Estimates, from a fitted model

# ML-estimated band gap [eV]; ML-estimated total thermal conductivity [W/(m K)]; ML-estimated highest phonon frequency [cm^-1]
InDy3S6: 2.07, 1.3, 348
Nd2O2CN2: 4.18, 4.9, 1885
SnTl2Cs2Cl12: 3.29, 0.51, 341
Cu3Ga2S6O18: 3.03, 2.3, 1152
YLaTe3: 0.78, 1.0, 176
Ba1.2La0.33Sn0.67Bi3.8Se8: 0.58, 0.44, 192
Al0.1Ga0.9Sb: 0.84, 12, 312
GeS1.19Se0.81: 2.78, 3.4, 409
Ge0.92Ti0.08O2: 4.36, 9, 953
CuPdCS3: 1.79, 1.9, 1255
C11H5ICl2: 2.62, 2.6, 3363
Ba0.31Sr0.69Si2 (Pnma, #62): 1.19, 2.3, 460
NaInSe0.21S1.79: 2.83, 1.3, 304
CuYSe2: 1.84, 1.5, 216
BClO: 7.81, 5.2, 1597
CsEuTe3O8: 2.39, 1.4, 777